Estimates for ideal, clean interfaces

Cmcm BaZnOS(110) on I41/amd HfSiO4(100) was studied in estimated r2SCAN+rVV10, where its work of separation (WoS) equals 1.27 J m-2.

tetragonal dicobalt boride (110) grown on cubic ruthenium aluminide (110) was studied in estimated r2SCAN+rVV10, where its work of separation (WoS) equals 4.37 J m-2.

cubic BaMoO3(100) grown on cubic NbRuSb(100) was studied in estimated r2SCAN+rVV10 (remark: this method failed a lab check: work of separation), where its work of separation (WoS) equals 1.66 J m-2.

orthorhombic yttrium monosilicide (001) grown on cubic TmAu(110) was studied in estimated r2SCAN+rVV10, where its work of separation (WoS) equals 1.97 J m-2.

cubic titanium nitride (100) grown on hexagonal InGaO3(10-12) was studied in estimated r2SCAN+rVV10 (remark: this method failed a lab check: work of separation), where its work of separation (WoS) equals 2.14 J m-2.

D03 LaMg3(100) grown on orthorhombic IrGe(001) was studied in estimated r2SCAN+rVV10, where its work of separation (WoS) equals 2.91 J m-2.

P4/nmm Ta2Se(001) on Fm-3m TaC(100) was studied in estimated r2SCAN+rVV10, where its work of separation (WoS) equals 0.85 J m-2.

tetragonal titanium aluminide (001) grown on face-centered cubic platinum(111) was studied in estimated r2SCAN+rVV10, where its work of separation (WoS) equals 6.29 J m-2.

tetragonal strontium orthotitanate (001) grown on cubic zinc sulfide (110) was studied in estimated r2SCAN+rVV10, where its work of separation (WoS) equals 0.63 J m-2.

the yttrium diboride (10−11)–ruthenium(0001) interface was studied in estimated r2SCAN+rVV10 (remark: this method has passed no lab check, and failed one on pairs that react), where its interfacial cleavage energy equals 3.93 J m-2.

hexagonal nickel antimonide (0001) grown on cubic zinc selenide (111)B was studied in estimated r2SCAN+rVV10 (remark: this method failed a lab check: work of separation), where its work of separation (WoS) equals 2.23 J m-2.

cubic beryllium sulfide (110) grown on rhombohedral magnesium cyanamide (01-12) was studied in estimated r2SCAN+rVV10, where its work of separation (WoS) equals 0.37 J m-2.

trigonal CaZn2As2(0001) grown on trigonal strontium metaantimonate (10-11) was studied in estimated r2SCAN+rVV10, where its work of separation (WoS) equals 0.94 J m-2.

orthorhombic YGe(001) grown on cubic YMg(110) was studied in estimated r2SCAN+rVV10, where its work of separation (WoS) equals 1.95 J m-2.

Within estimated r2SCAN+rVV10, trigonal tantalum hemicarbide (01-11) grown on cubic MgAu(110) is found to have a work of separation (WoS) of 2.39 J m-2.

Within estimated r2SCAN+rVV10, cubic copper niobium selenide (110) grown on hexagonal molybdenum disulfide (0001) is found to have a work of separation (WoS) of 0.38 J m-2.

Within estimated r2SCAN+rVV10, hexagonal tungsten carbide (10-10) grown on hexagonal SrCuAs(10-10) (remark: this method failed a lab check: work of separation) is found to have a work of separation (WoS) of 1.66 J m-2.

CaCu5-type YCo5(10-10) grown on hexagonal tungsten carbide (10-10) was studied in estimated r2SCAN+rVV10, where its work of separation (WoS) equals 4.18 J m-2.

Fd-3m Ag2MoO4(110) on Pnma Ca3SiO(100) was studied in estimated r2SCAN+rVV10, where its work of separation (WoS) equals 2.25 J m-2.

tetragonal Zr3Ge(100) grown on face-centered cubic aluminum(100) was studied in estimated r2SCAN+rVV10, where its work of separation (WoS) equals 3.15 J m-2.

Within estimated r2SCAN+rVV10, cubic scandium dodecaboride (100) grown on orthorhombic bismuth vanadate (010) (remark: this method failed a lab check: work of separation) is found to have a work of separation (WoS) of 1.8 J m-2.

B2 NdCd(111) grown on ζ-Fe2N-type ditungsten carbide (010) was studied in estimated r2SCAN+rVV10, where its work of separation (WoS) equals 3.63 J m-2.

tetragonal molybdenum disilicide (110) grown on hexagonal Zr5Si3(0001) was studied in estimated r2SCAN+rVV10, where its work of separation (WoS) equals 3.68 J m-2.

Within estimated r2SCAN+rVV10, NaCl-type potassium hydride (100) grown on orthorhombic InGaN2(100) [wurtzite (11-20)] is found to have a work of separation (WoS) of 1.36 J m-2.